# Surrogate-model predictions for possibly hypothetical materials (not calculations)

Calculations on a-Mg17Ge15S68 with ML-r²SCAN+rVV10 (remark: a learned potential made the glass) yield a formation energy of -0.54 eV/atom.
Calculations on In2Pd3Ni2(010) surface (Ibam) with an ML model of the study of adsorption in HSE06+D4 (starting from r²SCAN's structures) yield an adsorption energy of CO by HSE06+D4 of -1.47 eV.